# Predictions of a model fitted to DFT for known or invented materials (not simulated directly)

* YAl3(BO3)4 (No. 155): ML-DFT (r2SCAN) F_vib including zero-point energy at 50 K 109.5 meV/atom
* Ba2SrCr2O6 (No. 2): ML-r2SCAN+U F_vib including zero-point energy at 50 K 54.3 meV/atom
* BaCaMgAsP (No. 36): ML-r2SCAN+rVV10 F_vib including zero-point energy at 50 K 31.4 meV/atom
* MgSbO(PO4) (No. 15): ML-r2SCAN+U F_vib including zero-point energy at 50 K 82.2 meV/atom
* Mg6TiS8 (No. 225): ML-DFT (r2SCAN) F_vib including zero-point energy at 50 K 42.8 meV/atom
* LaPd2P2 (No. 139): ML-DFT (r2SCAN) F_vib including zero-point energy at 50 K 29.2 meV/atom
* MnRh2IrS8 (No. 10): ML-DFT (r2SCAN) F_vib including zero-point energy at 50 K 48.5 meV/atom
* SrZnO2 (No. 166): ML-DFT (r2SCAN) F_vib including zero-point energy at 50 K 51.0 meV/atom
* Ca2NbSbO6 (No. 14): ML-r2SCAN+U F_vib including zero-point energy at 50 K 57.2 meV/atom
* Ti2SiC (No. 194): ML-DFT (r2SCAN) F_vib including zero-point energy at 50 K 66.9 meV/atom
* ScNiGe (No. 62): ML-DFT (r2SCAN) F_vib including zero-point energy at 50 K 34.2 meV/atom
* RbGd2CuS4 (No. 63): ML-DFT (r2SCAN) F_vib including zero-point energy at 50 K 30.3 meV/atom
* Hg6Te2Se3S (No. 12): ML-r2SCAN+rVV10 F_vib including zero-point energy at 50 K 14.6 meV/atom
* LiSrZr3O3P3 (No. 15): ML-DFT (r2SCAN) F_vib including zero-point energy at 50 K 51.3 meV/atom
* Ba3InSe4Br (I4/mcm): ML-r2SCAN+rVV10 F_vib including zero-point energy at 50 K 17.5 meV/atom
* Ca15Bi6Te12S13 (No. 1): ML-r2SCAN+rVV10 F_vib including zero-point energy at 50 K 25.9 meV/atom
* Na3YNi2As2C12 (No. 8): ML-DFT (r2SCAN) F_vib including zero-point energy at 50 K 93.6 meV/atom
* MnSnSe4 (No. 10): ML-r2SCAN+rVV10 F_vib including zero-point energy at 50 K 27.1 meV/atom
* Y7ZnP39 (No. 11): ML-DFT (r2SCAN) F_vib including zero-point energy at 50 K 49.5 meV/atom
* ScB2As3O12 (No. 9): ML-DFT (r2SCAN) F_vib including zero-point energy at 50 K 93.7 meV/atom
* Ca5NiS6 (C2/m): ML-r2SCAN+U F_vib including zero-point energy at 50 K 36.4 meV/atom
* La2Te2S (R3m): ML-r2SCAN+rVV10 F_vib including zero-point energy at 50 K 21.1 meV/atom
* Zr3V2Co2 (No. 1): ML-DFT (r2SCAN) F_vib including zero-point energy at 50 K 31.2 meV/atom
* Fr3AgS2 (No. 115): ML-r2SCAN+rVV10 F_vib including zero-point energy at 50 K 14.9 meV/atom
* Ca5Cu2O8 (No. 139): ML-DFT (r2SCAN) F_vib including zero-point energy at 50 K 60.3 meV/atom
* ScMoN3 (No. 11): ML-DFT (r2SCAN) F_vib including zero-point energy at 50 K 77.8 meV/atom
* MgMn7RuPt6Rh4 (No. 189): ML-DFT (r2SCAN) F_vib including zero-point energy at 50 K 29.7 meV/atom
* Y3ScCrAs3O12 (No. 62): ML-r2SCAN+U F_vib including zero-point energy at 50 K 65.7 meV/atom
* Nb3In2 (No. 127): ML-DFT (r2SCAN) F_vib including zero-point energy at 50 K 28.8 meV/atom
* Zn(NH2)F (No. 25): ML-DFT (r2SCAN) F_vib including zero-point energy at 50 K 166.1 meV/atom
* Sr2Nb2O7 (No. 12): ML-DFT (r2SCAN) F_vib including zero-point energy at 50 K 61.7 meV/atom
* Tl6Ge2O7 (No. 99): ML-DFT (r2SCAN) F_vib including zero-point energy at 50 K 43.2 meV/atom